Neural-network predictions for known or invented materials:

Compound & Symmetry & Method & F$_{vib}$(298 K) [meV per atom] \\
\hline
monoclinic FrMoF$_{6}$ & C2/c, No. 15 & ML-r2SCAN+U+rVV10 & -11 \\
NbCr(NiO3)2 & R-3 & ML-r2SCAN+U & 49 \\